Estimates, from a fitted model

For each compound: ML-estimated band-gap energy [eV]; ML-estimated formation enthalpy per atom [eV/atom]; ML-estimated melting temperature [K]; ML-estimated static permittivity; ML-estimated bulk modulus B [GPa]
Cd0.95Mg0.05Se: 1.89 -0.76 1428 9.5 53
AlLiRb2F6: 11.01 -3.5 1062 6.9 45.2
AgGeRhS4: 1.36 -0.46 1151 13.6 79
BiI0.8F0.2: 0.35 -0.51 631 33.2 23.1
BiLiCs2Cl6: 3.47 -1.8 830 12.7 19.9
HgLi4Ge2Se6: 1.97 -0.8 895 10.9 33.5
B4AsCl9: 4.51 -0.9 275 3.90 7.7
Pb3InRb4I13: 1.93 -1.0 719 15.1 11.9